Values estimated by a neural network for possibly hypothetical materials:

Task: estimate the ML-r2SCAN+rVV10 with HSE06 band edges result for cubic GeTe (100)/orthorhombic InS (100).
Answer: valence-band edge of the film above that of the substrate 2.27 eV

Task: estimate the ML-r2SCAN+rVV10 with HSE06 band edges result for cubic BP (110)/cubic Si (100).
Answer: valence-band edge of the film above that of the substrate -0.36 eV

Task: estimate the ML-r2SCAN+rVV10 with HSE06 band edges result for hexagonal MoTe₂ (0001)/SiO₂ (110) (I4̄2d).
Answer: valence-band edge of the film above that of the substrate 4.24 eV

Task: estimate the ML-r2SCAN+rVV10 with HSE06 band edges result for P21/c Sr2B2O5(001) on P21/c TaON(100).
Answer: valence-band edge of the film above that of the substrate -0.76 eV

Task: estimate the ML-r2SCAN+rVV10 with HSE06 band edges result for orthorhombic SrCaSn (100)/cubic NaF (100).
Answer: valence-band edge of the film above that of the substrate 6.84 eV

Q: What does ML-r2SCAN+rVV10 with HSE06 band edges give for hexagonal YCuO₂ (101̄0)/antifluorite Li₂O (111)?
A: The valence-band edge of the film above that of the substrate is 0.37 eV.

Task: estimate the ML-r2SCAN+rVV10 with HSE06 band edges result for orthorhombic Ca₂Sn (001)/tetragonal HfO₂ (001).
Answer: valence-band edge of the film above that of the substrate 5.37 eV

Task: estimate the ML-r2SCAN+rVV10 with HSE06 band edges result for rhombohedral KSmS₂ (101̄4)/orthorhombic RuP₂ (101) (remark: 4f levels left out).
Answer: valence-band edge of the film above that of the substrate -1.37 eV

Q: What does ML-r2SCAN+rVV10 with HSE06 band edges give for cubic InAs (110)/rhombohedral Bi₂GeTe₄ (0001)?
A: The valence-band edge of the film above that of the substrate is 0.25 eV.

Task: estimate the ML-r2SCAN+rVV10 with HSE06 band edges result for orthorhombic CaTiO₃ (001)/orthorhombic AgCuS (010).
Answer: valence-band edge of the film above that of the substrate -2.51 eV

Task: estimate the ML-r2SCAN+rVV10 with HSE06 band edges result for Fm-3m LiI(100) on F-43m GaAs(110).
Answer: valence-band edge of the film above that of the substrate -1.48 eV

Task: estimate the ML-r2SCAN+rVV10 with HSE06 band edges result for P4/nmm SnO(001) on I-42d CuInS2(101).
Answer: valence-band edge of the film above that of the substrate 0.67 eV